ML-DFT (r2SCAN) predicts that Mo6Co6As in Fd-3m (remark: without LO-TO splitting) has a highest-frequency Γ mode without LO–TO splitting of 348 1/cm.